Surrogate-model predictions for possibly hypothetical materials (not first-principles results)

ML-r²SCAN+rVV10 predicts that Ag2HgAsSe4 (I222) has an imaginary part of the dielectric constant at a wavelength of 633 nm of 5.4.
ML-r2SCAN predicts that Rh9Sn2InZn6 (R3m) has a L* (CIELAB colour) of 77.6.